Machine-learning estimates, not calculations

- cubic boron nitride (BN) in F-43m, Mn interstitial adjacent to a vanadium interstitial: ML-estimated HSE06 E_b ((Mn_i-vanadium_i)^4+ from Mn_i^2+ + vanadium_i^2+, positive if bound) -1.22 eV
- alpha-Al2O3 in R-3c, Fe on Al's site next to a vacancy of Al: estimated HSE06 binding energy of the complex formed via Fe_Al(0) + v_Al(-1) → Fe_Al–v_Al(-1) 1.25 eV
- c-Si, extra, interstitial Fe atom paired with interstitial O: ML-estimated HSE06 binding energy (attraction positive) for Fe_i(+1) + O_i(0) → Fe_i–O_i(+1) 0.44 eV
- wurtzite GaN in P63mc, Al_Ga-Y_Ga complex: ML-HSE06 binding energy (positive if they attract) (Fermi level at the valence band's top) 0.03 eV
- HfZrO4 in Pc, first-neighbour pair formed by a vacant Zr site and a vacancy on the Zr sublattice, an ordered alloy: ML-HSE06 pair binding energy at total charge -3 1.25 eV
- cuprite Cu2O, extra, interstitial N atom beside Cl in place of one O atom: surrogate HSE06 binding energy evaluated at mid-gap 0.81 eV
- monoclinic HfO2, substitutional Na on the Hf site and one F atom in an interstitial position side by side: estimated HSE06 charge-conserving binding energy for Na_Hf(-3) + F_i(-1) → Na_Hf–F_i(-4) 0.03 eV
- 4H-SiC, Cl_i interstitial beside a nitrogen atom occupying a carbon site: surrogate HSE06 complex binding energy with E_F at mid-gap -0.26 eV